Predictions of a model fitted to DFT for materials that may not exist

With ML-r²SCAN+rVV10, we obtain for Ba2PtHfS5 (Cmc21) (at 300 K) a phonon thermal diffusivity of 1.17 mm²/s.
Calculations on ordered Hg₀.₇₅Mg₀.₂₅Te (No. 15) (at a temperature of 300 K) with ML-r²SCAN+rVV10 yield a phonon thermal diffusivity of 0.316 mm²/s.
Calculations on CrCo₅O₁₂ (No. 12) (at a temperature of 300 K) with ML-r²SCAN+U+rVV10 yield a phonon thermal diffusivity of 26.6 mm²/s.
Calculations on Tl₃InSe₄ (No. 186) (at a temperature of 300 K) with ML-r²SCAN+rVV10 yield a phonon thermal diffusivity of 0.327 mm²/s.
With ML-r²SCAN+U, we obtain for ThPtRa₂O₆ (No. 225) (at a temperature of 300 K) a phonon thermal diffusivity of 2.51 mm²/s.
With ML-r²SCAN, we obtain for OsTi₇Zn₈N₁₆ (No. 1) (at a temperature of 300 K) a phonon thermal diffusivity of 5.2 mm²/s.
With ML-r²SCAN, we obtain for WTiCaBa₃O₉ (No. 10) (at a temperature of 300 K) a phonon thermal diffusivity of 0.70 mm²/s.
With ML-r²SCAN+U, we obtain for BaFe4BiO8 (C2/c) (at 300 K) a phonon thermal diffusivity of 0.82 mm²/s.
Calculations on LuWO4Br (P4/nmm) (at 300 K) with ML-r²SCAN yield a phonon thermal diffusivity of 0.83 mm²/s.
Calculations on InSc₃Se₆ (No. 160) (at a temperature of 300 K) with ML-r²SCAN+rVV10 yield a phonon thermal diffusivity of 2.29 mm²/s.
Calculations on W₂Ca₃O₉ (No. 2) (at a temperature of 300 K) with ML-r²SCAN yield a phonon thermal diffusivity of 0.78 mm²/s.
With ML-r²SCAN+rVV10, we obtain for NaBa3SiS3 (I-43m) (at 300 K) a phonon thermal diffusivity of 1.50 mm²/s.